- P63/mmc Mg(10-11) on I-42m Cu2CdSiTe4(001): ML-r2SCAN+rVV10 (remark: this method failed a lab check) work of separation W_sep 0.92 J/m²
- ZrRh₃(100)/AgCoO₂(0001) stack: ML-r2SCAN+rVV10 (remark: this method failed a lab check) work of separation W_sep 2.77 J/m²
- Li(100)/CaSO₄(010) stack: ML-r2SCAN+rVV10 (remark: this method failed a lab check) work of separation W_sep 0.31 J/m²
- Fe₃Al(100)/Nb₃B₄(101) stack, lattice match 2: ML-r2SCAN+rVV10 (remark: this method failed a lab check) work of separation W_sep 4.95 J/m²
- TiAl₃(112)/MgF₂(100) stack, lattice match 2: ML-r2SCAN+rVV10 (remark: this method failed a lab check) work of separation W_sep 0.56 J/m²
- I23 Bi12GeO20(110) on Fd-3m Ge(111): ML-r2SCAN+rVV10 (remark: this method failed a lab check) work of separation W_sep 1.10 J/m²
- AlNbO₄(001)/HfW₂(111) stack: ML-r2SCAN+rVV10 (remark: this method failed a lab check) work of separation W_sep 2.50 J/m²
- R-3m NaLuS2(10-14) on Pa-3 MgSe2(100): ML-r2SCAN+rVV10 (remark: this method failed a lab check) work of separation W_sep 0.52 J/m²
- C2/m SrBi2O4(100) on I-42d CaGeN2(001), fit 2: ML-r2SCAN+rVV10 (remark: this method failed a lab check) work of separation W_sep 0.84 J/m²
- ZrTe₂(0001)/Fe(100) stack: ML-r2SCAN+rVV10 (remark: this method failed a lab check) work of separation W_sep 1.35 J/m²
- RbBr(100)/Sb₂S₃(100) stack: ML-r2SCAN+rVV10 (remark: this method failed a lab check) work of separation W_sep 0.17 J/m²
- P63/mcm Nb5N6(10-12) on R-3c Al2O3(01-12): ML-r2SCAN+rVV10 (remark: this method failed a lab check) work of separation W_sep 1.74 J/m²
- Bi(0001)/ε-GaSe(0001) stack: ML-r2SCAN+rVV10 (remark: this method failed a lab check) work of separation W_sep 0.25 J/m²
- Na₂S(110)/CuAlS₂(101) stack: ML-r2SCAN+rVV10 (remark: this method failed a lab check) work of separation W_sep 0.88 J/m²
- Fm-3m Na2O(110) on P213 CoSi(100): ML-r2SCAN+rVV10 (remark: this method failed a lab check) work of separation W_sep 1.63 J/m²
- Ca₂Al₂O₅(010)/AlN(10-10) stack: ML-r2SCAN+rVV10 (remark: this method failed a lab check) work of separation W_sep 2.52 J/m²
- MgCN₂(11-20)/BaSe₃(001) stack: ML-r2SCAN+rVV10 (remark: this method failed a lab check) work of separation W_sep 0.34 J/m²
- TaSb₂(20-1)/Hf(0001) stack: ML-r2SCAN+rVV10 (remark: this method failed a lab check) work of separation W_sep 2.93 J/m²
- LiF(100)/LiCl(100) stack: ML-r2SCAN+rVV10 (remark: this method failed a lab check) work of separation W_sep 0.28 J/m²
- I41/amd ZrSiO4(110) on I4/mcm RbN3(101): ML-r2SCAN+rVV10 (remark: this method failed a lab check) work of separation W_sep 0.78 J/m²
- Im-3m Na(111) on Pm-3m NbO(100): ML-r2SCAN+rVV10 (remark: this method failed a lab check) work of separation W_sep 1.11 J/m²
- Rh₂P(100)/LaPb₃(111) stack: ML-r2SCAN+rVV10 (remark: this method failed a lab check) work of separation W_sep 3.08 J/m²
- Hf₂S(0001)/Ca₂SnO₄(010) stack: ML-r2SCAN+rVV10 (remark: this method failed a lab check) work of separation W_sep 4.44 J/m²
- F-43m BN(111)B on I4/mmm K2HgO2(110): ML-r2SCAN+rVV10 (remark: this method failed a lab check) work of separation W_sep 1.76 J/m²